Surrogate-model predictions for known or invented materials (not calculations)

In5Y3Se12 (P31m)
functional: ML-r²SCAN+rVV10 and r²SCAN
binding energy of the electron polaron: 14 meV

Sc2O6Se (I41/acd)
functional: ML-r²SCAN
binding energy of the electron polaron: 196 meV

Zn2BaS2 (Pnma)
functional: ML-r²SCAN+rVV10 and r²SCAN
binding energy of the electron polaron: 39 meV

CoZn3S4 (P-43m)
functional: ML-r²SCAN+rVV10 and r²SCAN
binding energy of the electron polaron: 51 meV

TiLiRbS3 (C2/c)
functional: ML-r²SCAN
binding energy of the electron polaron: 108 meV

Zn2Pu2YKF16 (P-3m1)
functional: ML-r²SCAN
binding energy of the electron polaron: 326 meV

BeAg2SiS4 (I-42m)
functional: ML-r²SCAN+rVV10 and r²SCAN
binding energy of the electron polaron: 23 meV

C12H6O3 (C2/c)
functional: ML-r²SCAN
binding energy of the electron polaron: 109 meV

Ba2AmSbO6 (R-3)
functional: ML-r²SCAN
binding energy of the electron polaron: 147 meV

In2BP3O12 (P63/m)
functional: ML-r²SCAN
binding energy of the electron polaron: 166 meV

BaNiO2 (Cmcm)
functional: ML-r²SCAN
binding energy of the electron polaron: 152 meV

MgZnS2 (P-4m2)
functional: ML-r²SCAN
binding energy of the electron polaron: 34 meV

Hg6SnGa8Ba3O12F28 (C2/m)
functional: ML-r²SCAN
binding energy of the electron polaron: 164 meV

YBiTe3 (Cmcm)
functional: ML-r²SCAN+rVV10 and r²SCAN
binding energy of the electron polaron: 14 meV

In3SbO6 (R-3)
functional: ML-r²SCAN
binding energy of the electron polaron: 112 meV

ZnY2O4 (C2/m)
functional: ML-r²SCAN
binding energy of the electron polaron: 146 meV